Estimated by a model fitted to DFT

## 4H-SiC (P63mc), Si on C's site next to Zn on C's site
ML-predicted HSE results
remark: shallow levels aren't counted
transition level above valence band (+2/+1): 0.57 eV

## orthorhombic Si2N2O (Cmc21), Be–Cl complex (BeSi–ClN)
ML-estimated HSE results
remark: shallow levels aren't counted
transition level above valence band (+1/0): 0.91 eV

## WS2 (P63/mmc), Sb migration by the interstitial mechanism, bulk 2H, charge -1
surrogate r²SCAN results
migration barrier: 1.07 eV

## monoclinic ZrO2 (P21/c), Fe–H complex (Fe_i–H_i)
ML-estimated HSE results
remark: shallow levels aren't counted
transition level above valence band (+1/0): 3.85 eV

## h-BN (P63/mmc), Sb–Zr complex (SbB–ZrB)
ML-HSE results
binding energy (positive if they attract) (Sb_B(0) + Zr_B(-1) → Sb_B–Zr_B(-1)): 1.32 eV

## GaP, vacancy-assisted diffusion of substitutional Br on P sites, +1 charge state
ML-r²SCAN results
migration barrier: 2.81 eV

## zircon-type ZrSiO4, F–W complex (FO–WZr)
ML-HSE results
binding energy (positive if they attract) (between neutral defects): 0.96 eV

## tetragonal HfSiO4 (I41/amd), Al–Be complex (AlSi–BeHf)
ML-estimated HSE results
binding energy (positive if they attract) (Al_Si(0) + Be_Hf(+1) → Al_Si–Be_Hf(+1)): 1.27 eV

## baddeleyite-type HfO2, In–Na complex (In_Hf–Na_i)
estimated HSE results
remark: shallow levels aren't counted
transition level above valence band (+1/0): 0.33 eV

## α-quartz GeO2 (P3121), N–S complex (NO–SO)
ML-estimated HSE results
binding energy (positive if they attract) (between neutral defects): 0.39 eV

## GaN, N–P complex (NGa–PN)
surrogate HSE results
binding energy (positive if they attract) (N_Ga(+2) + P_N(+1) → N_Ga–P_N(+3)): 1.84 eV

## AlN, complex formed by Mg substituting for Al and a vanadium interstitial defect
estimated HSE results
binding energy (positive if they attract) (Mg_Al(-1) + vanadium_i(+3) → Mg_Al–vanadium_i(+2)): 2.03 eV

## ZnO, Fe–La complex (FeZn–LaZn)
estimated HSE results
binding energy (positive if they attract) (Fe_Zn(+1) + La_Zn(+1) → Fe_Zn–La_Zn(+2)): -0.29 eV

## diamond cubic Si (Fd-3m), interstitial F next to interstitial Fe
estimated HSE results
remark: shallow levels aren't counted
transition level above valence band (+2/+1): 0.1 eV

## α-Al2O3, C–Be complex (C_Al–Be_i)
estimated HSE results
binding energy (positive if they attract) (C_Al(-2) + Be_i(0) → C_Al–Be_i(-2)): 4.83 eV

## rutile SnO2 (P42/mnm), Hf on Sn's site next to interstitial K
estimated HSE results
binding energy (positive if they attract) (Hf_Sn(0) + K_i(+1) → Hf_Sn–K_i(+1)): 0.15 eV

## GaAs, C–Cr complex (C_As–Cr_i)
surrogate HSE results
binding energy (positive if they attract) (C_As(-1) + Cr_i(+2) → C_As–Cr_i(+1)): 0.83 eV

## cubic Sc2O3 (Ia-3), vacancy-assisted diffusion of substitutional Mo on Sc sites, bixbyite, -2 charge state
surrogate r²SCAN results
migration barrier: 3.13 eV

## anatase TiO2 (I41/amd), C on O's site next to Mg on Ti's site
ML-HSE results
binding energy (positive if they attract) (C_O(-2) + Mg_Ti(-2) → C_O–Mg_Ti(-4)): -0.91 eV

## α-quartz SiO2 (P3221), Zn–O complex (Zn_Si–O_i)
estimated HSE results
binding energy (positive if they attract) (Zn_Si(-1) + O_i(0) → Zn_Si–O_i(-1)): 1.91 eV

## diamond-cubic Ge (Fd-3m), Te on Ge's site next to interstitial Li
ML-estimated HSE results
remark: shallow levels aren't counted
transition level above valence band (+3/+1): 0.44 eV

## AlAs, Ta diffusing interstitially, neutral
estimated r²SCAN results
migration barrier: 1.9 eV

## 2H-MoS2 (P63/mmc), Ge on Mo's site next to Si on S's site
estimated HSE results
remark: shallow levels aren't counted
transition level above valence band (0/-1): 0.3 eV

## CuAu-type In0.5Ga0.5As, Li–Sb complex (LiIn–SbIn), ordered alloy structure
surrogate HSE results
binding energy (positive if they attract) (Fermi level at mid-gap): 1.05 eV